Crystal & Space group & Method & Minimum plasma frequency [eV] \\
\hline
TaVRh2 & Amm2 & ML-r2SCAN meta-GGA & 2.52 \\
ScIr9Mg3 & C2/m & ML-r2SCAN meta-GGA & 2.54 \\
YbIrPdN & Amm2, No. 38 & ML-r2SCAN meta-GGA & 1.78 \\
TaMn12 & C2 & ML-r2SCAN meta-GGA & 0.93 \\
CaTa9Ga3Sn4O & R-3, No. 148 & ML-r2SCAN meta-GGA & 1.97 \\
Hf2Ni2Si3 & Cmcm, No. 63 & ML-r2SCAN meta-GGA & 2.00 \\
YErNbMo2Rh & I41/a & ML-r2SCAN meta-GGA & 3.02 \\
Ca15Cu2Pt4Au15 & P2221, No. 17 & ML-r2SCAN+rVV10 & 3.19 \\